Rough figures, taken from calculations and perturbed at random

We ran approximate HSE06 on Se on Si's site next to Se on Si's site in diamond cubic Si [Fd-3m] and found that its binding energy (positive if they attract) (Se_Si(0) + Se_Si(0) → Se_Si–Se_Si(0)) is 1.82 eV. We ran approximate HSE06 on Mn on Ga's site next to interstitial F in wurtzite GaN [P63mc] (remark: Mn_Ga–F_i can rearrange into a lower defect; F_i can rearrange into a lower defect) and found that its binding energy (positive if they attract) (Mn_Ga(0) + F_i(-1) → Mn_Ga–F_i(-1)) is 1.19 eV.